Predictions of a model fitted to DFT for real and hypothetical materials (not calculations).

Within ML-r2SCAN+U, Ba2MoO4 [Pbca] is found to have a maximum spin moment within an atomic sphere of 1.01 μB.
Within ML-DFT-r2SCAN, Y2Co2C3 [C2/m] is found to have a maximum spin moment within an atomic sphere of 0.73 μB.
Within ML-DFT-r2SCAN, Co2PdSi [Fm-3m, cubic] is found to have a maximum spin moment within an atomic sphere of 1.73 μB.
Within ML-r2SCAN+U, Ba3LaMn2O8 [Amm2, orthorhombic] is found to have a maximum spin moment within an atomic sphere of 3.23 μB.
LiCu5Se [P4/mmm, tetragonal] was studied in ML-DFT-r2SCAN, where its maximum spin moment within an atomic sphere equals 0.30 μB.
Within ML-DFT-r2SCAN, Mg17MnAl11 [Cm, monoclinic] is found to have a maximum spin moment within an atomic sphere of 3.84 μB.
ZrNb3Ni12Te2Pt6 [P4mm, tetragonal] was studied in ML-DFT-r2SCAN, where its maximum spin moment within an atomic sphere equals 0.41 μB.
Ba2RuIrO6 [C2/m] was studied in ML-DFT-r2SCAN, where its maximum spin moment within an atomic sphere equals 1.21 μB.